Within ML-r²SCAN+rVV10 with HSE06 band edges, Sr(10-11)/SrCl2(111), fit 2 (remark: this method failed a lab check) is found to have a barrier height Φ_Bn of 0.8 eV.